# Predictions of a model fitted to DFT for materials that may not exist (not calculations)

| crystal | symmetry | theory | imaginary dielectric function ε_2 (interband only) at 1.25 eV |
|---|---|---|---|
| tetragonal PtCu2Sn2 | P4/nmm | ML-r²SCAN | 34 |
| YGa6Al6 | Pmc21 | ML-r²SCAN | 73 |
| Rh5Sn4Al | P4/mmm | ML-r²SCAN | 18 |
| hexagonal Li3Ir3Cu2B | P-62m | ML-r²SCAN | 28 |
| cubic La4AuAl12 | Im-3m | ML-r²SCAN | 39 |
| GeTePt3S3 | P-6m2 | ML-r²SCAN+rVV10 | 16 |
| Pd5Mn2Nb | I4/mmm | ML-r²SCAN | 35 |
| orthorhombic La4NiRh3 | Pmmm | ML-r²SCAN | 27 |
| orthorhombic Sc3RhZn | Pmc2_1 | ML-r²SCAN | 29 |
| Ca2LiAl9 | P4/mmm | ML-r²SCAN | 40 |
| orthorhombic ScYZn6 | Amm2 | ML-r²SCAN | 29 |
| orthorhombic Sr2PdCdGa4 | Amm2 | ML-r²SCAN | 23 |
| cubic Ca2CrPtO6 | Fm-3m | ML-r²SCAN | 2.2 |
| hexagonal Co4NC2P | P-6m2 | ML-r²SCAN | 26 |
| Ge2Ir5Rh5Se4 | Pmm2 | ML-r²SCAN | 28 |
| orthorhombic Sr4Al2VGe2Pd5 | Cmc2_1 | ML-r²SCAN | 24 |
| cubic ScHfAgIr | F-43m | ML-r²SCAN | 18 |
| orthorhombic Sc3Au4Zn2 | Pbcn | ML-r²SCAN | 27 |
| tetragonal Ga3Sr5 | P4/mmm | ML-r²SCAN | 23 |
| YRh4Bi3 | R-3m | ML-r²SCAN | 26 |
| triclinic Mg3CoNi2Ge9 | P1 | ML-r²SCAN | 36 |
| tetragonal PtCu6Au | P4/mmm | ML-r²SCAN | 29 |
| orthorhombic platinum dialuminide | Cmcm | ML-r²SCAN | 20 |
| rhombohedral SrMgAg4Al2 | R-3m | ML-r²SCAN | 20 |